Estimates for ideal, clean interfaces

Q: What does ML-estimated r2SCAN+rVV10 give for Pnma Co2Si(001) on P42/mnm ZnF2(100) (remark: this method failed a lab check: work of separation)?
A: The work of interfacial separation is 0.83 J/m2.

Task: estimate the ML-estimated r2SCAN+rVV10 result for Im-3m Nb(100) on an Im-3m Li(100) substrate.
Answer: work of interfacial separation 1.65 J/m2

Task: estimate the ML-estimated r2SCAN+rVV10 result for the Al(111)/LaAlO3(10−14) interface (remark: this method failed a lab check: a work of adhesion's change between two substrates).
Answer: work of separation (WoS) 1.25 J/m2

Task: estimate the ML-estimated r2SCAN+rVV10 result for R-3m KTbS2(10-11) on C2/m As2Te3(001).
Answer: work of interfacial separation 0.4 J/m2

Task: estimate the ML-estimated r2SCAN+rVV10 result for Fm-3m BaS(100) on a P63/mmc SrAgP(10-12) substrate.
Answer: work of interfacial separation 0.76 J/m2

Q: What does ML-estimated r2SCAN+rVV10 give for R-3m Ba2NF(01-12) on an I4/mmm Sr4As2O(001) substrate?
A: The work of interfacial separation is 0.68 J/m2.

Q: What does ML-estimated r2SCAN+rVV10 give for Ibam V6Si5(110) on a Fm-3m Rh(111) substrate?
A: The work of interfacial separation is 5.26 J/m2.

Q: What does ML-estimated r2SCAN+rVV10 give for Cmcm TaB(001) on P-3m1 PtSe2(0001)?
A: The work of interfacial separation is 1.63 J/m2.

Task: estimate the ML-estimated r2SCAN+rVV10 result for CuPd(110) on Si-ended Mo5Si3(110) (W5Si3 structure) (remark: this method has passed no lab check, and failed one on pairs that react).
Answer: work of separation (WoS) 3.58 J/m2

Task: estimate the ML-estimated r2SCAN+rVV10 result for Cmcm Pd3S(001) on a F-43m BeSe(110) substrate (remark: this method failed a lab check: work of separation).
Answer: work of interfacial separation 0.99 J/m2

Task: estimate the ML-estimated r2SCAN+rVV10 result for Fm-3m LiBr(100) on a Cm InGa3N4(010) [wurtzite (11-20)] substrate.
Answer: work of interfacial separation 1.24 J/m2

Q: What does ML-estimated r2SCAN+rVV10 give for the Mg(0001)/α-silicon nitride-type Si3N4(0001) interface (remark: this method failed its lab check)?
A: The work of separation (WoS) is 1.69 J/m2.